Please note that all values here are machine-learned estimates of the indicated method's results, not actual calculations or measurements. Some random noise has been added.

The interfacial work of separation for the Pb(111)/CrB-type NbB(010) boundary decorated with 4.8 B atoms per square nanometre (remark: not checked against measurements), according to ML-predicted r2SCAN, is 1.4 J/m2.
ML-predicted r2SCAN puts the work of separation (relaxed separated slabs minus the joined interface, per unit area, with the impurity on its preferred side) for Sb(0001) on Ta-ended ε-Fe2N-type Ta2N(0001) with 4.1e14 C atoms per square centimetre trapped beneath the film (remark: not checked against measurements) at 1.5 J/m².
Our ML-predicted r2SCAN+rVV10 estimate of the impurity-modified work of separation for Ag(111) on Ta-ended tungsten carbide-type TaN(10-11) with Zr at a dose of 1.4e15 cm^-2 where the two meet (remark: this method has passed no lab check, and failed one on pairs that react) is about 2.7 J/m2.
Checked the ML-predicted r2SCAN+rVV10 impurity-modified work of separation for the NiAl(110)/FeSi-type CoSi(001) junction incorporating B at a dose of 1.1e15 cm^-2 (remark: this method has passed no lab check, and failed one on pairs that react) and got 2.6 J/m².
In this work, the relaxed work of separation (cost per unit area of detaching the film, with the impurity on the more favourable face) for the Ru(0001)/TaB(111) (CrB structure) junction incorporating F at a coverage of 0.20 ML (remark: not checked against measurements) at the ML-predicted r2SCAN level is about 2.06 J/m2.
